Surrogate-model predictions for materials that may not exist (not first-principles results):

We ran ML-r²SCAN on HoMnFeSi2 [No. 164] and found that its electron-phonon resistivity at 300 K is 48 μΩ-cm.
We ran ML-r²SCAN on CrTa17N9 [No. 1] and found that its electron-phonon resistivity at 300 K is 72 μΩ-cm.